{"compound": "zircon-type HfSiO4(100) deposited on orthorhombic ScAlN2(100) [wurtzite (11-20)]", "method": "ML-r2SCAN+rVV10", "remark": "this method failed a lab check", "separation work [J/m2]": 1.9}
{"compound": "orthorhombic YGe3(010) deposited on rhombohedral Ba3Nb2O8(0001)", "method": "ML-r2SCAN+rVV10", "remark": "this method failed a lab check", "separation work [J/m2]": 1.1}